Estimates from a network trained on simulations for possibly hypothetical materials (not simulated directly):

| formula | theory | remark | separation work [J/m^2] |
|---|---|---|---|
| perovskite gadolinium orthogallate (110)/tetragonal copper gallium sulfide (101), fit 2 | ML-r2SCAN+rVV10 | this method failed a lab check | 1.16 |
| Ama2 Sr2SnS4(010) on F-43m BeSe(110) | ML-r2SCAN+rVV10 | this method failed a lab check | 0.50 |
| Fd-3m YNi2(110) on Pbca ZnAs(001) | ML-r2SCAN+rVV10 | this method failed a lab check | 2.69 |
| monoclinic Ta<sub>2</sub>Se<sub>3</sub>(10-1)/cuprite cuprous oxide (111) | ML-r2SCAN+rVV10 | this method failed a lab check | 0.81 |